LaLuSi₂Se₆ (Cmcm) was studied in ML-r²SCAN+rVV10 and r²SCAN, where its infrared intensity sum equals 2488 km/mol.

Within ML-r2SCAN, KMgNbBO₅ (P1̄) is found to have a magnetization M of 0.000 μ_B/atom.

ordered SrMg₀.₂Zn₀.₈ (C2/m) was studied in ML-r2SCAN, where its optical dielectric constant (real part, 633 nm) equals -9.0.

Within ML-r²SCAN+U, Pr₂Zn₂O₅ (Pbam) is found to have a cell volume per atom of 13.0 Å³/atom.

Within ML-r²SCAN+rVV10, K₉Pa₅Tl₆Se₄₀ (I4̄2m) (T = 300 K) is found to have a κph ∥ c of 0.37 W/m-K.

Within ML-r2SCAN, SrSc₂(P₂O₇)₂ (P1̄) (T = 300 K) is found to have a κph ∥ c of 1.77 W/m-K.

Within ML-PBEsol, Hf₁₂Al₄CoRu₂Rh₈ (P1) is found to have a DOS at the Fermi level of 0.403 per eV per atom.

Within ML-r2SCAN, BaHfAuSn (F4̄3m) is found to have a reflectance dip wavelength of 537 nm.

Al(111) on Mo-ended MoC(0001) (tungsten carbide structure) was studied in ML-r²SCAN+rVV10, where its interfacial separation equals 2.22 Å.

Within ML-r2SCAN, Ca₂InCoO₅ (Cmc2₁) is found to have an elastic constant C33 of 133 GPa.

Lu6PdGe2Si8 (P1) was studied in ML-r2SCAN, where its total solar absorptance of an opaque surface equals 42.3 %.

Within ML-r2SCAN, Ti₂SbS₄ (Pmmm) is found to have an elastic constant C33 of 116 GPa.

Within ML-HSE06 with spin–orbit coupling, In0.3125Al0.6875As0.6875Sb0.3125/In0.6875Ga0.3125P0.5Sb0.5 on InP(001) is found to have an estimated band gap Eg of In₀.₆₈₇₅Ga₀.₃₁₂₅P₀.₅Sb₀.₅ of 0.67 eV.

Within ML-r²SCAN shifted to the HSE06 gap with spin–orbit coupling, Fr6Cd3H8F4 (C2) is found to have an estimated blueshift of the absorption onset from the bandgap of 0.304 eV.

Nd(CH₃ON)₂(HCO₂)₃ (C2) was studied in ML-r2SCAN, where its gap to the next-higher conduction band equals 0.06 eV.

Within ML-r²SCAN+U, MgP₂O₅ (Pmmn) is found to have a DOS effective mass md* of the conduction band of 2.27 m_0.